Surrogate-model predictions

According to estimated HSE06, the 1NN complex of an extra Be atom between lattice sites with interstitial Cu in monoclinic ZrO2 has a fixed-charge binding energy for Be_i(+2) + Cu_i(+3) → Be_i–Cu_i(+5) of -0.8 eV.
According to ML-HSE06, the Sc_Ga-Sc_In pair in CuAu-I ordered InGaAs2 [P-4m2] (an ordered alloy) has an equilibrium binding energy at the conduction band's bottom of 0.03 eV.
According to estimated HSE06, a nearest-neighbor pair of a C interstitial and Cl in place of one O atom in theta-Al2O3 [C2/m] has an energy gain upon Cl_O(+1) + C_i(-1) → Cl_O–C_i(0) of 1.04 eV.
At the ML-estimated HSE06 level, a complex of Lu replacing a Si atom and a Ni_i interstitial in silicon shows a binding energy (positive if they attract) (Lu_Si(-1) + Ni_i(0) → Lu_Si–Ni_i(-1)) of 0.2 eV.
According to estimated HSE06, the Mg_C-Li_i pair in diamond has a binding energy evaluated at the valence band's top of 1.41 eV.
According to ML-predicted HSE06, a nearest-neighbor pair of interstitial Co and Zr at a Hf site in o-HfO2 [Pca21] has a binding energy (positive if they attract) (between neutral defects) of 0.1 eV.
According to ML-estimated HSE06, Hf on Cu's site next to a vacancy of O in cuprite Cu2O has a Fermi-level-dependent binding energy at the conduction band's bottom of 0.33 eV.
At the surrogate HSE06 level, the Sn_Ga-C_i pair in wurtzite GaN [P63mc] shows an energy released by the reaction Sn_Ga(+1) + C_i(0) → Sn_Ga–C_i(+1) of 0 eV.
At the estimated HSE06 level, one Y atom in place of a host Ga atom in the first coordination shell of Si on the Ga sublattice in β-Ga2O3 shows a E_B (neutral) of 0.1 eV.
At the ML-HSE06 level, an interstitial vanadium atom neighboring As on the Si site in alpha-quartz silica [P3_221, no. 154] shows a pairing energy (isolated defects minus complex) for (As_Si-vanadium_i)[-1] formed from As_Si[-1] + vanadium_i[0] of 1.41 eV.
At the surrogate HSE06 level, a nearest-neighbor pair of W replacing a La atom and substitutional C on the O sublattice in hexagonal La2O3 shows a defect-pair binding energy for C_O(+1) + W_La(+1) → C_O–W_La(+2) of 2.22 eV.
At the ML-HSE06 level, a nearest-neighbor pair of a Fe_i interstitial and Re substituting for Si in β-Si3N4 [P63/m] shows a binding energy (positive if they attract) (Re_Si(+1) + Fe_i(+1) → Re_Si–Fe_i(+2)) of -0.2 eV.
According to ML-HSE06, the Ge_Hf-Sr_Hf complex in HfZrO4 [Pc] (an ordered alloy) has a neutral binding energy of 1.09 eV.
According to ML-estimated HSE06, B in place of one Al atom next to an O_i interstitial in wurtzite AlN [P63mc] has a complex binding energy with E_F at the conduction band's bottom of 0.39 eV.
At the ML-HSE06 level, the nearest-neighbour configuration of S at a site normally held by O and Be at a site normally held by La in rhombohedral LaAlO3 shows a binding energy of the pair in charge state +1 of 1.96 eV.
At the ML-predicted HSE06 level, the first-neighbour pair formed by the Ni_i defect and the Lu-on-B substitution in c-BN shows an association energy for Lu_B(0) + Ni_i(+1) → Lu_B–Ni_i(+1) of 0.7 eV.
At the ML-HSE06 level, substitutional In on the C site as a nearest neighbour of a single H interstitial in 4H-SiC shows a charge-conserving binding energy for In_C(-1) + H_i(+1) → In_C–H_i(0) of 1.64 eV.
According to surrogate HSE06, the Cr_i defect adjacent to a single In atom replacing Zn in wurtzite ZnO [P63mc] has a fixed-charge binding energy (q = +2) of -0.52 eV.
According to ML-predicted HSE06, Ca on the Sn site next to substitutional Se on the O sublattice in rutile SnO2 has a binding energy with the Fermi level at mid-gap of 1.91 eV.
At the estimated HSE06 level, the O-on-S substitution as a nearest neighbour of Cu at a site normally held by Mo in bulk 2H-MoS2 shows a binding energy at E_F = the conduction band's bottom of 0.18 eV.
According to ML-predicted HSE06, Cu at an interstitial site with interstitial Be as its nearest neighbour in zinc-blende SiGe [F-43m] (an ordered alloy) has a pair binding energy for a Fermi level at mid-gap of 0.55 eV.
At the surrogate HSE06 level, the Zn vacancy next to substitutional Sr on the Ga site in InGaZnO4 [P2/m] (an ordered alloy) shows a binding energy (positive if they attract) (between neutral defects) of 2.06 eV.
According to ML-predicted HSE06, the C_As-Fe_i pair in zinc-blende GaAs has a E_B (neutral) of 1.29 eV.
At the estimated HSE06 level, the first-neighbour pair formed by the K interstitial and one Mn atom in place of a host Ga atom in zinc-blende GaSb [F-43m] shows a neutral-state association energy of 0.97 eV.